Estimates, from a fitted model

# ML-estimated indentation hardness [GPa]; ML-estimated Debye temperature [kelvins]; ML-estimated total thermal conductivity [W/(m K)]; ML-estimated rigidity modulus [gigapascals]
NCa = 4.7 457 5.4 38.8
SiCr$_{6}$Fe$_{5}$Se$_{16}$ = 3.3 259 2.09 29.9
LiRh$_{0.72}$Al$_{0.28}$ = 2.6 362 76 40.9
Ce4Zn2C = 2.4 192 1.32 22.3
Bi$_{1.3015}$Ga$_{0.0685}$P$_{0.55}$Pt = 4.9 197 1.51 36.6
Zr$_{3}$CS$_{2}$ = 9 491 25.5 93
PrGdAuTe3 = 1.8 180 0.73 24.6
NiGeRh = 4.2 336 8.1 62